| Crystal | Symmetry | Functional | Abbe number (νd) |
|---|---|---|---|
| CuFe2Nb3O12 | P-1 | ML-r2SCAN+U shifted to the HSE06 gap | 7.6 |
| C5H9N2O8Tb | C2221 | ML-r2SCAN+rVV10 shifted to the HSE06 gap | 54.3 |
| Al2Cr3O12 | P21/c | ML-r2SCAN+U shifted to the HSE06 gap | 13.2 |
| PbRbF3 | Pm-3m | ML-r2SCAN shifted to the HSE06 gap | 22.2 |
| Cd8H20Ga2O2 | P-1 | ML-r2SCAN+rVV10 shifted to the HSE06 gap | 9.7 |
| Mo2Ni3O9 | Pnma | ML-r2SCAN shifted to the HSE06 gap | 20.9 |
| Tl2Ra4O9C | Cm | ML-r2SCAN shifted to the HSE06 gap | 17.7 |
| Ba2BiV2O11P | P21/c | ML-r2SCAN shifted to the HSE06 gap | 28.1 |